Estimates from a network trained on simulations for possibly hypothetical materials (not calculations).

ML-r2SCAN meta-GGA predicts that Cr3H (P-4m2, No. 115) has an E(lowest non-FM order) − E(FM) of -261 meV per magnetic atom.
ML-r2SCAN meta-GGA gives Pd4Cu5Zn (R3m) an E(lowest non-FM order) − E(FM) of 0 meV per magnetic atom.
ML-HSE06 hybrid DFT gives FrPuGd11Ge3O24 (P1) an E(lowest non-FM order) − E(FM) of -4 meV per magnetic atom.
ML-r2SCAN meta-GGA gives SrCuRuO5 (C2/c, No. 15) an E(lowest non-FM order) − E(FM) of -37 meV per magnetic atom.
ML-r2SCAN meta-GGA predicts that ScCu2Sn2 (I4/mmm) has an E(lowest non-FM order) − E(FM) of -1 meV per magnetic atom.
ML-r²SCAN+rVV10 predicts that Gd2Os (P21/m, No. 11) has an E(lowest non-FM order) − E(FM) of 0 meV per magnetic atom.
ML-r2SCAN meta-GGA predicts that Ba2Gd2Ru6B6Br (Amm2, No. 38) has an E(lowest non-FM order) − E(FM) of -2 meV per magnetic atom.
ML-r2SCAN meta-GGA gives Cd6Cu2Ru3O15 (C2/c, No. 15) an E(lowest non-FM order) − E(FM) of -46 meV per magnetic atom.